1. manganese thallium bismuth telluride (MnTlBi2Te3) (space group P-3m1), (01-12) surface plane: ML-r2SCAN adsorption energy of H by r2SCAN 0.42 eV
2. Nd3GaC3 (space group Pmma), (111) surface: ML-r2SCAN adsorption energy of H by r2SCAN -0.90 eV